Estimated by a model fitted to DFT

Formula, Theory, Remark, Work of separation [J/m²]
HoHg(110) (Pm-3m)/FeNi₃(110) (Pm-3m), ML-predicted r²SCAN+rVV10, -, 3.55
ScGe(001) (Cmcm)/SrCaSi(001) (Pnma), ML-predicted r²SCAN+rVV10, this method failed a lab check: work of separation, 1.18
BaPd(010) (Cmcm)/SrAgP(0001) (P6₃/mmc), ML-predicted r²SCAN+rVV10, this method failed a lab check: work of separation, 1.03
GdAlO₃(001) (Pnma)/Lu₂Sn₂O₇(110) (Fd-3m), ML-predicted r²SCAN+rVV10, -, 1.43
V₂C(110)/Pd(001) interface, ML-predicted r²SCAN+rVV10, "this method has passed no lab check, and failed one on pairs that react", 4.56
TbTe(100) (Fm-3m)/LaPd₃(111) (Pm-3m), ML-predicted r²SCAN+rVV10, -, 1.48
YH₂(111) (Fm-3m)/Ni(110) (Fm-3m), ML-predicted r²SCAN+rVV10, -, 2.8
P6422 TaSi2(10-10) on Pa-3 MgSe2(100), ML-predicted r²SCAN+rVV10, this method failed a lab check: work of separation, 1.87